Values estimated by a neural network for possibly hypothetical materials:

- Bi2K (space group Pnnm): ML-r2SCAN meta-GGA predicted band gap Eg 0.00 eV
- Si22.1Al7.1La6.4O64.4 glass: ML-HSE06 hybrid DFT (remark: a learned potential made the glass) predicted Eg including tail states 5.71 eV
- C15H8Cl5NO (space group P-1): ML-HSE06 hybrid DFT predicted band gap Eg 3.57 eV
- AgAu7Ba4O16 (space group C2/m): ML-r2SCAN+rVV10 bulk modulus 76 GPa